Machine-learning estimates, not calculations

According to ML-estimated r2SCAN+rVV10, C2/m Pt3Si(11-1) on Pmc21 InGaN2(010) [wurtzite (10-10)] (remark: this method failed a lab check: work of separation) has an ideal work of separation (W_sep) of 2.81 J/m^2.

At the ML-estimated r2SCAN+rVV10 level, P-6m2 ZrTe(10-11) on P63/mmc Pt2Si3(0001) shows an ideal work of separation (W_sep) of 2.6 J/m^2.

According to ML-estimated r2SCAN+rVV10, tetragonal MnGa(001) on a monoclinic ZrSe₃(001) substrate (remark: this method failed a lab check: work of separation) has an ideal work of separation (W_sep) of 1.83 J/m^2.

According to ML-estimated r2SCAN+rVV10, the Pt(001)–GaN(101̄0) interface (remark: this method failed its lab check) has a separation work of 2.76 J/m^2.

According to ML-estimated r2SCAN+rVV10, Fm-3m Cu(100) on Pnma TlAgTe(100) (remark: this method failed a lab check: work of separation) has an ideal work of separation (W_sep) of 1.35 J/m^2.

According to ML-estimated r2SCAN+rVV10, cubic TiIr₃(111) on a cubic Cu(111) substrate has an ideal work of separation (W_sep) of 3.92 J/m^2.

At the ML-estimated r2SCAN+rVV10 level, cubic SrTe(100) on a trigonal TiS₂(0001) substrate shows an ideal work of separation (W_sep) of 0.44 J/m^2.

At the ML-estimated r2SCAN+rVV10 level, P-31m Ta2N(11-2-1) on Cmcm CaTi2O4(001) shows an ideal work of separation (W_sep) of 2.43 J/m^2.

According to ML-estimated r2SCAN+rVV10, tetragonal Nb₅Ge₃(101) on a cubic Co(100) substrate has an ideal work of separation (W_sep) of 4.12 J/m^2.

At the ML-estimated r2SCAN+rVV10 level, orthorhombic NdRhO₃(001) on a rhombohedral InF₃(011̄2) substrate shows an ideal work of separation (W_sep) of 1.61 J/m^2.

According to ML-estimated r2SCAN+rVV10, tetragonal TaTe₄(100) on a rhombohedral HgIn(101̄4) substrate has an ideal work of separation (W_sep) of 0.75 J/m^2.

According to ML-estimated r2SCAN+rVV10, TiSi₂(010) (Fddd) on a hexagonal MnSb(101̄0) substrate has an ideal work of separation (W_sep) of 1.88 J/m^2.

According to ML-estimated r2SCAN+rVV10, orthorhombic ZnO₂H₂(101) on a trigonal BeF₂(101̄0) substrate has an ideal work of separation (W_sep) of 1.32 J/m^2.

According to ML-estimated r2SCAN+rVV10, cubic Ag(100) on a cubic Mo₃Si(111) substrate has an ideal work of separation (W_sep) of 2.59 J/m^2.

At the ML-estimated r2SCAN+rVV10 level, orthorhombic PtGe₂(110) on a cubic NaCl(100) substrate (remark: this method failed a lab check: work of separation) shows an ideal work of separation (W_sep) of 0.2 J/m^2.

At the ML-estimated r2SCAN+rVV10 level, tetragonal SrGa₄(103) on a tetragonal GeO₂(110) substrate (remark: this method failed a lab check: work of separation) shows an ideal work of separation (W_sep) of 1.1 J/m^2.

At the ML-estimated r2SCAN+rVV10 level, R3m InSe(0001) on I4/mmm Sr2ZnN2(110) shows an ideal work of separation (W_sep) of 0.37 J/m^2.

At the ML-estimated r2SCAN+rVV10 level, P21/c MoO2(10-1) on Fdd2 PtF4(010) (remark: this method failed a lab check: work of separation) shows an ideal work of separation (W_sep) of 1.09 J/m^2.

According to ML-estimated r2SCAN+rVV10, cubic YPt₃(100) on a hexagonal NbB₂(112̄0) substrate has an ideal work of separation (W_sep) of 4.47 J/m^2.

According to ML-estimated r2SCAN+rVV10, cubic ScAl₃(100) on a tetragonal MoSi₂(110) substrate has an ideal work of separation (W_sep) of 2.94 J/m^2.

According to ML-estimated r2SCAN+rVV10, Cmcm YGe(111) on Fm-3m Li3Sb(100) (remark: this method failed a lab check: work of separation) has an ideal work of separation (W_sep) of 1.25 J/m^2.

At the ML-estimated r2SCAN+rVV10 level, orthorhombic Co₂Si(001) on a monoclinic Nb₂O₅(100) substrate (remark: this method failed a lab check: work of separation) shows an ideal work of separation (W_sep) of 1.54 J/m^2.

According to ML-estimated r2SCAN+rVV10, cubic Au(111) on a tetragonal AgGaTe₂(110) substrate (remark: this method failed a lab check: work of separation) has an ideal work of separation (W_sep) of 1.01 J/m^2.

According to ML-estimated r2SCAN+rVV10, the Sc(0001)–OsO₂(110) interface (remark: this method has passed no lab check, and failed one on pairs that react) has a separation work of 5.63 J/m^2.